Properties predicted by machine learning for known or invented materials (not simulated directly).

YbNi3Ga2 [P6/mmm] by ML-r2SCAN => density of states at the Fermi energy 0.85 per eV per atom
Sr10Pb4O15 [C2] by ML-r²SCANh, of the electrons alone, at long wavelengths => birefringence Δn 0.073
Y2H4Mo2O7 [R-3] by ML-r2SCAN => transverse contraction ratio 0.315
U2IrS6 [P21/c] by ML-r2SCAN => energy of cohesion 5.36 eV atom⁻¹